Estimated by a model fitted to DFT

formula; method; remark; interfacial work of separation [J/m²]
bcc Ta(100)/orthorhombic YSi(111); ML-predicted r2SCAN+rVV10; -; 2.9
P63/mmc Ti2GaC(0001) on Fm-3m PbS(111); ML-predicted r2SCAN+rVV10; this method failed a lab check: work of separation; 3.6
hexagonal Hf₅Al₃N(0001)/fcc Rh(100); ML-predicted r2SCAN+rVV10; -; 5.5
rhombohedral IrF₃(0001)/palmierite-type Ba₃V₂O₈(0001); ML-predicted r2SCAN+rVV10; -; 1.5
InSe(0001) [P6̄m2]/tetragonal Ag₂BaGeS₄(110); ML-predicted r2SCAN+rVV10; -; 0.4
V(110) on top of NaTaO₃(001) (orthorhombic perovskite structure); ML-predicted r2SCAN+rVV10; this method failed a lab check: a work of adhesion's change between two substrates; 2.5
L10 NbIr(110)/η′-Cu₆Sn₅(001); ML-predicted r2SCAN+rVV10; -; 3.3
P42/nmc HfO2(001) on Fm-3m ZrO2(110); ML-predicted r2SCAN+rVV10; -; 2.4
Pt(001) on top of VN(110) (rock salt structure); ML-predicted r2SCAN+rVV10; this method has passed no lab check, and failed one on pairs that react; 3.5
P63/mmc NiSb(10-10) on Fm-3m RbBr(100); ML-predicted r2SCAN+rVV10; this method failed a lab check: work of separation; 0.2
hexagonal NbN(101̄1)/hexagonal PtSn(101̄1); ML-predicted r2SCAN+rVV10; -; 3.1
tetragonal TaAs(001)/TiO₂(112) [I4₁/amd]; ML-predicted r2SCAN+rVV10; this method failed a lab check: work of separation; 2.3